ML estimates for possibly hypothetical materials (not simulated directly):

amorphous Al0.53Si0.44Y0.03O1.72 by ML-HSE06 (remark: a learned potential made the glass) -> predicted bandgap with tail states 5.65 eV